Surrogate-model predictions for possibly hypothetical materials (not simulated directly).

Cmc21 K2Se3(010) on F-43m AlP(110), fit 2 by ML-r2SCAN+rVV10 with HSE06 band edges => valence band offset ΔE$_{v}$ (positive if lower in the substrate) 0.15 eV
P-3m1 Hf2N2S(01-11) on I4/mmm Ba2SnO4(001) by ML-r2SCAN+rVV10 with HSE06 band edges => valence band offset ΔE$_{v}$ (positive if lower in the substrate) 2.63 eV
Ba$_{3}$Nb$_{2}$O$_{8}$(01-12) [R-3m] covered by LaSF(101) [P4/nmm] by ML-r2SCAN+rVV10 with HSE06 band edges => valence band offset ΔE$_{v}$ (positive if lower in the substrate) 1.78 eV
Y$_{6}$WO$_{12}$(10-11) [R-3] covered by Sc$_{2}$Si$_{2}$O$_{7}$(110) [C2/m], coincidence cell 2 by ML-r2SCAN+rVV10 with HSE06 band edges => valence band offset ΔE$_{v}$ (positive if lower in the substrate) -0.64 eV
ZnGa$_{2}$Se$_{4}$(100) [I-4] covered by PrOCl(001) [P4/nmm] by ML-r2SCAN+rVV10 with HSE06 band edges (remark: 4f levels left out) => valence band offset ΔE$_{v}$ (positive if lower in the substrate) -0.87 eV
I-42d AgInSe2(101) on Pna21 ZnGeN2(010) by ML-r2SCAN+rVV10 with HSE06 band edges => valence band offset ΔE$_{v}$ (positive if lower in the substrate) 1.20 eV
ZnPdF$_{6}$(01-12) [R-3] covered by Al$_{5}$C$_{3}$N(0001) [P6$_{3}$/mmc] by ML-r2SCAN+rVV10 with HSE06 band edges => valence band offset ΔE$_{v}$ (positive if lower in the substrate) 2.68 eV
F-43m CuBr(110) on Fm-3m LiH(100) by ML-r2SCAN+rVV10 with HSE06 band edges => valence band offset ΔE$_{v}$ (positive if lower in the substrate) 0.53 eV
Fm-3m Cs2S(110) on F-43m ZnSe(110) by ML-r2SCAN+rVV10 with HSE06 band edges => valence band offset ΔE$_{v}$ (positive if lower in the substrate) 0.06 eV
GaN(100) [F-43m] covered by KNdTe$_{2}$(0001) [R-3m] by ML-r2SCAN+rVV10 with HSE06 band edges (remark: 4f levels left out) => valence band offset ΔE$_{v}$ (positive if lower in the substrate) 0.89 eV
Fm-3m NaF(100) on 4H SiC(0001)A by ML-r2SCAN+rVV10 with HSE06 band edges => valence band offset ΔE$_{v}$ (positive if lower in the substrate) -5.78 eV
AlP(110) [F-43m] covered by TiS$_{2}$(0001) [P-3m1] by ML-r2SCAN+rVV10 with HSE06 band edges => valence band offset ΔE$_{v}$ (positive if lower in the substrate) 0.59 eV
BaHBr(001) [P4/nmm] covered by NaN$_{3}$(01-12) [R-3m] by ML-r2SCAN+rVV10 with HSE06 band edges => valence band offset ΔE$_{v}$ (positive if lower in the substrate) -0.51 eV
BaBiO$_{3}$(10-1) [C2/m] covered by CdSe(110) [F-43m] by ML-r2SCAN+rVV10 with HSE06 band edges => valence band offset ΔE$_{v}$ (positive if lower in the substrate) -0.44 eV
P-3m1 La2O2S(0001) on P63mc ZnS(10-10) [4H polytype] by ML-r2SCAN+rVV10 with HSE06 band edges => valence band offset ΔE$_{v}$ (positive if lower in the substrate) -0.32 eV
Sr$_{2}$Nb$_{2}$O$_{7}$(010) [Cmc2$_{1}$] covered by PrScO$_{3}$(100) [Pnma] by ML-r2SCAN+rVV10 with HSE06 band edges (remark: 4f levels left out) => valence band offset ΔE$_{v}$ (positive if lower in the substrate) 0.97 eV
R-3m Ca2PI(10-11) on P-4m2 Si3Ge(110) [diamond structure (100)] by ML-r2SCAN+rVV10 with HSE06 band edges => valence band offset ΔE$_{v}$ (positive if lower in the substrate) -0.60 eV
Fddd Sc2Te3(001) on P42/mnm MgF2(100) by ML-r2SCAN+rVV10 with HSE06 band edges => valence band offset ΔE$_{v}$ (positive if lower in the substrate) 6.93 eV
Sr$_{2}$ZnN$_{2}$(001) [I4/mmm] covered by BaTe(100) [Fm-3m] by ML-r2SCAN+rVV10 with HSE06 band edges => valence band offset ΔE$_{v}$ (positive if lower in the substrate) -0.74 eV
R-3m CsICl2(11-20) on F-43m BAs(110) by ML-r2SCAN+rVV10 with HSE06 band edges => valence band offset ΔE$_{v}$ (positive if lower in the substrate) -1.09 eV
CdCN$_{2}$(01-12) [R-3m] covered by LiF(100) [Fm-3m] by ML-r2SCAN+rVV10 with HSE06 band edges => valence band offset ΔE$_{v}$ (positive if lower in the substrate) -3.98 eV
GeF$_{2}$(100) [P2$_{1}$2$_{1}$2$_{1}$] covered by Ge$_{2}$Sb$_{2}$Te$_{5}$(0001) [P-3m1] by ML-r2SCAN+rVV10 with HSE06 band edges => valence band offset ΔE$_{v}$ (positive if lower in the substrate) 2.36 eV
Ge(100) [Fd-3m] covered by SnO$_{2}$(110) [P4$_{2}$/mnm] by ML-r2SCAN+rVV10 with HSE06 band edges => valence band offset ΔE$_{v}$ (positive if lower in the substrate) -3.17 eV
MgB$_{4}$(001) [Pnma] covered by CuI(110) [F-43m] by ML-r2SCAN+rVV10 with HSE06 band edges => valence band offset ΔE$_{v}$ (positive if lower in the substrate) -1.03 eV